Estimates, from a fitted model

For each compound: ML-estimated bandgap [eV]; ML-estimated thermal conductivity [W m⁻¹ K⁻¹]; ML-estimated highest phonon frequency ω_max [cm⁻¹]; ML-estimated formation enthalpy [eV/atom]
TiSiO6 is 3.5 4.8 1123 -2.3
CaCsAs is 1.6 1.3 217 -1.0
Ru₀.₉₈Rh₀.₀₂S₁.₉₅ is 1.3 18 455 -0.70
Sn₀.₉₄Ge₀.₀₆S (Pnma, #62) is 1.1 1.1 292 -0.51
AgPrBaS₃ (Pnma, #62) is 2.4 1.0 270 -1.9
Ba₃AlSe₃.₉₅S₀.₀₅Cl is 3.4 0.73 381 -2.1
SnIn₂Na₂Se₆ is 2.2 1.0 265 -0.78
K₆Ta₃.₃Nb₀.₇S₂₂ is 2.0 1.0 510 -1.0
V₂Nb₂BaO₁₁ is 2.1 2.2 992 -2.8
Ag₃KS₂ (C2/m, #12) is 1.3 0.46 252 -0.50
SiTl₂Te₃ is 0.8 0.43 400 -0.27
AgRh₀.₂Pd₀.₈O₂ is 0.80 2.9 619 -0.49
ZnGeB₂O₆ is 5.8 7.3 1236 -2.3
MnW2(SN)2 is 1.4 17 715 -0.66
TlSb₀.₀₅B₀.₉₅Se₃ is 1.7 0.72 810 -0.26
KGdFe2O5 is 2.0 3.6 690 -2.4
Cc Cu2Sn0.1Si0.9S3 is 2.1 1.5 555 -0.55
HoPO is 1.0 4.1 566 -2.6
BiCuTe₂ is 0.29 1.0 153 -0.20
Na0.85K0.15ReO4 is 4.1 2.0 972 -1.9
Ho3AlO6 is 6.1 4.0 746 -3.8
HoLu2IO4 is 4.7 2.8 646 -3.5
Y6Sr3V2CuO18 is 2.4 1.8 814 -3.3
BH2NCl0.75I1.25 is 3.9 1.3 2909 -0.69